Approximate values from a learned model for materials that may not exist (not first-principles results):

ML-r2SCAN+rVV10 gives the tellurium–rubidium anti-site defect pair in orthorhombic Rb2Te3 [No. 62] (charge: 0) a ΔE for site exchange of a nearby atom pair of 2.12 eV.
ML-r2SCAN gives the (10-1) face of monoclinic NH4GaBP2O8(OH) [No. 14] a VBM depth below vacuum of 7.25 eV.